A fitted model's guesses for real and hypothetical materials

[an ML model of a learned potential] Ga0.14Ge0.2Sb0.16Se0.5 glass: density = 4.96 g/cm³